A fitted model's guesses for real and hypothetical materials (not first-principles results)

Calculations on P4/nmm LaOCl(001) on P21 HfZrO4(001) [ferroelectric hafnia (100)] with ML-r2SCAN+rVV10 with HSE06 band edges yield a valence offset (film less substrate) of 0.27 eV.
Calculations on a-SiO2–SrO–Al2O3 (52.9 mol% SiO2, 41.3 mol% SrO, 5.8 mol% Al2O3) with an ML model of a learned potential yield a density of 3.31 g/cm³.
Calculations on fcc Cu(100) grown on hexagonal MoSe2(0001) with ML-r2SCAN+rVV10 (remark: this method failed a lab check) yield a work of separation of 0.98 J/m².
With ML-r²SCAN, we obtain for the Sc_Au + Au_Sc antisite pair in Sc3AuN (space group Pm-3m) (charge: 0) an energy to exchange two nearby atoms of 4.69 eV.
With ML-r²SCAN, we obtain for MgTi2(SiO4)3(11-26) (space group R-3c) a surface energy of 0.87 J/m².
Calculations on Ag on Cu's site in CuGa2AsSe2 (space group I-4m2) (in the growth that favours it most) with ML-r2SCAN with HSE06 band edges (remark: further charges may be stable) yield a formation energy with Fermi level in mid gap of 0.24 eV.
With ML-r2SCAN with HSE06 band edges, we obtain for the Be4B/H-terminated diamond(100) contact (remark: this method failed a lab check) an electron barrier of 4.91 eV.
With ML-HSE, we obtain for LiAlW2Si3N8 (space group Pm) an estimated band gap of 2.51 eV.
With ML-r²SCAN, we obtain for MgGaCuPt (space group P-1) a bulk modulus of 122 GPa.
Calculations on the interface of AlAs1−xPx (x = 0.8125) with ZnSe1−xTex (x = 0.625) grown on GaAs(110) with ML-HSE06 + spin-orbit coupling (remark: this method failed a lab check) yield a hole barrier from the first layer into the second of -0.72 eV.
With ML-r2SCAN with HSE06's shift, we obtain for a-WO3–Y2O3–La2O3 (67.5 mol% WO3, 24.5 mol% Y2O3, 7.9 mol% La2O3) (remark: a learned potential made the glass; this method failed a lab check) an estimated Tauc gap of 4.39 eV.
Calculations on a-ZrO2–Ta2O5–La2O3 (66.7 mol% ZrO2, 27.3 mol% Ta2O5, 6 mol% La2O3) with ML-r2SCAN with HSE06's shift (remark: a learned potential made the glass; this method failed a lab check) yield an estimated Tauc gap of 4.88 eV.
With ML-HSE, we obtain for K2In2S5 (space group Aea2) a formation energy of -0.87 eV per atom.
Calculations on the interface of CdxMg1−xTe (x = 0.5) with CdS grown on CdTe(001) with ML-HSE06 + spin-orbit coupling (remark: this method failed a lab check) yield an electron barrier from the first layer into the second of -1.13 eV.
With ML-r2SCAN with HSE06 band edges, we obtain for an interstitial Na atom (Na(i)) in BiCuW2O8 (space group P-1) (at the defect's most favorable μ limit) (remark: further charges may be stable) a formation energy with Fermi level in mid gap of 1.74 eV.
Calculations on NaTa2AgO6 (space group R-3) with ML-r2SCAN+U yield a shear modulus of 43.3 GPa.
Calculations on Nd8BiTl7O24(201) (space group P-1) with ML-r2SCAN+U yield a surface energy of 0.84 J/m².
With ML-r2SCAN with HSE06 band edges, we obtain for substitutional N on the O site (N(O)) in zinc gallate (space group Fd-3m) (remark: further charges may be stable) a transition level above valence band (+1/0) of 1.31 eV.
With ML-r²SCAN, we obtain for NaCaBr3 (space group R-3) a shear modulus of 9.0 GPa.
Calculations on BaLaY3Si3O13(110) (space group P-1) (from the bulk band edges) with ML-HSE yield an ionization potential of 6.99 eV.
With ML-r2SCAN+rVV10, we obtain for monolayer InSe on Ir(100) a unrelaxed work of separation of 2.04 J/m².
With ML-r2SCAN with HSE06 band edges, we obtain for Rb on the Te site (Rb(Te)) in CsRbSnTe3 (space group P-1) (at the defect's most favorable μ limit) (remark: further charges may be stable) a formation energy with Fermi level in mid gap of 1.33 eV.
Calculations on hexagonal Sc2O2S(0001) grown on bcc W(110), fit 3 with ML-r2SCAN+rVV10 (remark: this method failed a lab check) yield a work of separation of 1.85 J/m².
Calculations on ZnCd3Ni4Pd4Au4 (space group Pm) with ML-r²SCAN yield a formation energy of -0.15 eV per atom.
With ML-r²SCAN, we obtain for MnNb7Ga2Ni2Ge (space group C2/m) an estimated band gap of 0.00 eV.
Calculations on RbNiNpS3 (space group P21/m) with ML-HSE yield an estimated band gap of 0.34 eV.
With ML-r2SCAN+rVV10 with HSE06 band edges, we obtain for chalcopyrite AgGaTe2(110) with a C15 YNi2(110) overlayer, fit 2 (remark: this method failed a lab check) an electron barrier of 0.38 eV.
Calculations on amorphous W64Al18Si18 oxide with ML-r2SCAN+rVV10 (remark: a learned potential made the glass) yield a density of 4.60 g/cm³.
Calculations on Sr5As4P4 (space group C2/m) with ML-r²SCAN (remark: without LO-TO splitting) yield a highest zone-center phonon frequency of 440 cm⁻¹.
Calculations on K2Sn(SO4)2 (space group R-3m) with ML-HSE yield an estimated band gap of 5.35 eV.
With ML-HSE, we obtain for Tl2Cu2PbS4 (space group P2/c) an estimated band gap of 0.65 eV.
Calculations on amorphous Al oxynitride with 23% N with an ML model of a learned potential yield a density of 2.98 g/cm³.